ML estimates (not simulated directly)

Crystal  Functional  Remark  Work of separation [J m-2]
Heusler Co$_{2}$MnGe(111) on a hexagonal Zr$_{5}$Si$_{3}$(10$\bar{1}$0) substrate  ML-r2SCAN+rVV10  this method failed a lab check  4.72
rhombohedral Ba$_{2}$PCl(10$\bar{1}$4) on a cubic CaO(100) substrate  ML-r2SCAN+rVV10  this method failed a lab check  0.53
cubic ZnSe(110) on an InSe(0001) (P6$_{3}$/mmc) substrate  ML-r2SCAN+rVV10  this method failed a lab check  0.21
cubic TiN(100) on a triclinic Ca$_{2}$V$_{2}$O$_{7}$(001) substrate  ML-r2SCAN+rVV10  this method failed a lab check  1.13
L12 ThRh$_{3}$(111) on an orthorhombic AlInN$_{2}$(010) [wurtzite (10-10)] substrate, coincidence cell 4  ML-r2SCAN+rVV10  this method failed a lab check  2.81
rhombohedral NaYS$_{2}$(0001) on a cubic Si(111) substrate, coincidence cell 2  ML-r2SCAN+rVV10  this method failed a lab check  0.42
bcc Ta(110) on a bcc V(110) substrate, coincidence cell 4  ML-r2SCAN+rVV10  this method failed a lab check  5.44
orthorhombic ScSi(111) on an orthorhombic AlGaN$_{2}$(010) [wurtzite (10-10)] substrate  ML-r2SCAN+rVV10  this method failed a lab check  2.13